Machine-learning estimates, not calculations

Ca₃BiN (100) covered by B (011̄2) / estimated r2SCAN+rVV10 / work of separation: 2.08 J m⁻²